Estimated by a model fitted to DFT

[ML-HSE06] 4H-SiC, Sb_C–Vac_C complex (remark: shallow levels aren't counted): (3+/+) thermodynamic transition level above the valence band edge = 1.07 eV
[ML-estimated HSE06] monoclinic HfO2 (space group P21/c), Vac_O–N_i complex (remark: shallow levels aren't counted): (3+/+) thermodynamic transition level above the valence band edge = 1.59 eV
[ML-predicted HSE06] beta-Ga2O3, Lu_Ga–Mo_Ga complex (remark: shallow levels aren't counted): (+/0) thermodynamic transition level above the valence band edge = 3.13 eV
[ML-predicted HSE06] wurtzite GaN (space group P63mc), Hf on Ga's site next to Hf on Ga's site (remark: shallow levels aren't counted): (2+/+) thermodynamic transition level above the valence band edge = 2.99 eV
[ML-HSE06] monoclinic ZrO2 (space group P21/c), I_O–Ta_Zr complex (remark: shallow levels aren't counted): (0/-) thermodynamic transition level above the valence band edge = 4.72 eV
[ML-HSE06] monoclinic HfZrO4 (space group Pc), W_Hf–Co_i complex, chemically ordered alloy (remark: shallow levels aren't counted): (5+/4+) thermodynamic transition level above the valence band edge = 1.26 eV
[ML-estimated HSE06] cubic Y2O3 (space group Ia-3), vacancy of O next to interstitial Cl (remark: shallow levels aren't counted): (-/2-) thermodynamic transition level above the valence band edge = 5.63 eV
[ML-estimated HSE06] rutile GeO2, Ti_Ge–Cl_i complex (remark: shallow levels aren't counted): (+/-) thermodynamic transition level above the valence band edge = 2.98 eV